Ca$_4$MoFe$_2$C$_5$ (space group C2/m, no. 12) by ML-r²SCAN => unscreened plasma frequency 1.44 eV
interface of Si$_{0.75}$Ge$_{0.15625}$Sn$_{0.09375}$ with In$_{0.0625}$Al$_{0.75}$Ga$_{0.1875}$As (substrate: Ge(001)) by ML-HSE06+SOC (remark: this method failed a lab check) => CBO (In$_{0.0625}$Al$_{0.75}$Ga$_{0.1875}$As − Si$_{0.75}$Ge$_{0.15625}$Sn$_{0.09375}$) 0.48 eV
Ti$_2$Fe$_2$NiSi (space group Cmcm, no. 63) by ML-r²SCAN => heat of formation -0.46 eV/atom
Sc4Zr4C7 (space group P2/m) by ML-r²SCAN => heat of formation -0.78 eV/atom
amorphous As$_{40}$Se$_{60}$ by an ML model of a learned potential => density (d) 4.23 g/cm³
amorphous Te53Co22Bi18Al7 oxide by ML-r²SCAN (remark: a learned potential made the glass) => low-frequency dielectric constant 19.0
FePd6Zn5 (space group C2/m) by ML-r²SCAN => unscreened plasma frequency 4.23 eV
amorphous Sn$_{12}$In$_7$S$_{76}$Te$_5$ by ML-r2SCAN with HSE06's shift (remark: a learned potential made the glass; this method failed a lab check) => predicted Tauc gap energy E$_T$ 1.33 eV